A machine-learned model estimated all of the following values to approximate the stated functional; they are not calculations or measurements. Some random noise has been added.

ML-predicted r2SCAN | Ir2Si (Co2Si type) on Si(111) with interstitial Al at the interface (remark: an idealized interface) | energy of segregation (dopant at the optimal interface site minus dopant in the semiconductor) | about -4.1 eV
Using ML-predicted r2SCAN, we find that the interfacial dopant segregation energy for a single Cr interstitial at an interface site in the Fe3Si (D03)/Si(111) stack (remark: an idealized interface) is -2.9 eV.
For a substitutional Ga atom sitting between the LaZn5 film and the Ge(001) surface (remark: an idealized interface), the dopant segregation energy (positive if the dopant prefers the semiconductor interior to every interface site) at the ML-predicted r2SCAN level of theory is -0.60 eV.
For H at an interstitial site at the interface between Ni2Si and Ge(110) (remark: an idealized interface), ML-predicted r2SCAN gives the segregation energy per dopant atom as about -1.1 eV.
Note that the ML-predicted r2SCAN best-site segregation energy for one Sc atom in an interstitial position at the interface between Pb and Si(111) (remark: an idealized interface) is about -2.3 eV.
The predicted energy of segregation (dopant at the optimal interface site minus dopant in the semiconductor) for one Pd atom in an interstitial position placed at the Li-on-Si(111) interface (remark: an idealized interface), using ML-predicted r2SCAN, is -1.40 eV.
Result for the Al-on-Si substitution sitting between the amorphous SiO2 film and the Si(001) surface (remark: an idealized interface; a learned potential made the glass), ML-predicted r2SCAN level, interface segregation energy: -1.2 eV.
Note on an interstitial W atom at the Pt/Si(110) interface (remark: an idealized interface): solute segregation energy (energy with the dopant at its preferred interface site less that with it in the semiconductor) with ML-predicted r2SCAN is -1.5 eV.
The dopant segregation energy (positive if the dopant prefers the semiconductor interior to every interface site) obtained with ML-predicted r2SCAN for interstitial Pd at the plane of contact between TiGe2 and Si(111) (remark: an idealized interface) is about -2.2 eV.
Note on an interface between Os (hcp) and Ge(111) containing Si substituting for Ge (remark: an idealized interface): segregation energy (best interface site versus semiconductor bulk, negative values favour pile-up) with ML-predicted r2SCAN is -0.67 eV.
Density functional theory with ML-predicted r2SCAN puts the interfacial segregation energy for an extra Na atom between lattice sites at the interface of Si(111) with an overlayer of Nb3Ge (remark: an idealized interface) at -2.02 eV.
The short answer is that the ML-predicted r2SCAN interface segregation energy for the ScGa3/Si(110) interface with interstitial Cl (remark: an idealized interface) is -2.44 eV.
